Surrogate-model predictions

1. cubic Mo$_{3}$Ga (111) on top of rhombohedral TlErS$_{2}$ (0001): ML-r2SCAN+rVV10 (remark: this method failed a lab check: work of separation) interface separation energy 1.49 J m⁻²
2. γ′-Cu$_{3}$Al (001) on top of tetragonal CuAlSe$_{2}$ (110): ML-r2SCAN+rVV10 (remark: this method failed a lab check: work of separation) interface separation energy 1.07 J m⁻²
3. tetragonal Ta$_{3}$B$_{2}$ (100) on top of tetragonal TiH$_{2}$ (112): ML-r2SCAN+rVV10 interface separation energy 3.28 J m⁻²
4. hexagonal LaGa$_{2}$ (0001) on top of hexagonal Ru (10$\bar{1}$0): ML-r2SCAN+rVV10 interface separation energy 3.89 J m⁻²
5. fcc Pt (110) on top of C15 HfMo$_{2}$ (110): ML-r2SCAN+rVV10 interface separation energy 5.76 J m⁻²
6. Zr (0001) on top of NaTaO$_{3}$ (001): ML-r2SCAN+rVV10 (remark: this method failed a lab check: a work of adhesion's change between two substrates) work of interfacial separation per unit area 2.3 J m⁻²
7. α-Ti$_{3}$AlC$_{2}$ (0001) on top of A15 Nb$_{3}$Au (100): ML-r2SCAN+rVV10 interface separation energy 4.33 J m⁻²
8. Re (0001) on top of BaO-terminated BaZrO$_{3}$ (001): ML-r2SCAN+rVV10 (remark: this method failed a lab check: a work of adhesion's change between two substrates) work of interfacial separation per unit area 0.82 J m⁻²
9. P63/mmc Sm(0001) on Fm-3m PbSe(111): ML-r2SCAN+rVV10 (remark: this method failed a lab check: work of separation) interface separation energy 1.89 J m⁻²
10. Pd (111) on top of Pd$_{2}$Si (11$\bar{2}$1): ML-r2SCAN+rVV10 (remark: this method has passed no lab check, and failed one on pairs that react) work of interfacial separation per unit area 3.85 J m⁻²
11. P63/mmc Ru(0001) on P4/mcc TaTe4(100): ML-r2SCAN+rVV10 interface separation energy 1.59 J m⁻²
12. P42/mnm IrO2(101) on P42/mnm CrO2(100): ML-r2SCAN+rVV10 interface separation energy 1.73 J m⁻²